{"formula": "monoclinic TiBa7N6", "sg": "C2", "xc": "ML-HSE06", "formation energy [eV per atom]": -0.7}
{"formula": "monoclinic Ce2La6Sb3Se", "sg": "C2/m", "xc": "ML-r2SCAN+rVV10", "formation energy [eV per atom]": -1.2}
{"formula": "KAg3Se2", "sg": "P-1", "xc": "ML-r2SCAN+rVV10", "formation energy [eV per atom]": -0.5}
{"formula": "tetragonal InLa4Ge2", "sg": "I-42d", "xc": "ML-r2SCAN", "formation energy [eV per atom]": -0.8}